# Learned estimates of DFT results (not calculations)

Ca2Pt3Al9 (C2/c)
functional: ML-r2SCAN meta-GGA
plasma frequency: 2.94 eV

Zn0.5625Cd0.4375Se/GaAs0.625P0.375 on ZnSe(001)
functional: ML-HSE06 with spin–orbit coupling
remark: this method failed a lab check
hole barrier from the first layer into the second: -0.64 eV

triclinic Rb4LiSn8TeBr2Cl17 (P1, no. 1)
functional: ML-HSEsol
predicted band gap: 3.14 eV

(40-1)-oriented monoclinic Ca2Cu3C5F30 surface (C2/m, no. 12), from the bulk band edges
functional: ML-HSE06 hybrid DFT
ionization energy: 10.51 eV

Ca2ScNi2 (I4/mmm)
functional: ML-r2SCAN meta-GGA
bulk modulus: 44.3 GPa

(110)-oriented monoclinic Ba2Al8Se13 surface (Pm, no. 6)
functional: ML-r2SCAN meta-GGA
surface energy: 0.46 J/m2

monoclinic Al4As2Se3 (Cc, no. 9)
functional: ML-r2SCAN meta-GGA
mean electron effective mass: 0.37 m_e

crystalline RuW on amorphous ZrO2
functional: ML-r2SCAN meta-GGA
remark: a learned potential made the glass; this method failed a lab check
effective work function: 4.14 eV

triclinic Na2Cu3Ge4O12 (P-1, no. 2)
functional: ML-r2SCAN meta-GGA
remark: without LO-TO splitting
highest zone-center phonon frequency: 858 cm-1

Sr0.5Ca0.5ZrO3/LaAl0.75Lu0.25O3 heterojunction (substrate: BaHf0.75Ge0.25O3(001))
functional: an ML model of a dielectric-dependent hybrid with spin–orbit coupling
remark: this method failed a lab check
hole barrier from the first layer into the second: -0.73 eV

monoclinic Ca2P2S6 (P21/c, no. 14), Cl_S defect
functional: ML-HSE06 hybrid DFT
remark: further charges may be stable
transition level above valence band (+1/0): 2.15 eV

monoclinic InTi2S4 (Cm, no. 8)
functional: ML-HSE06 hybrid DFT
predicted band gap: 0.10 eV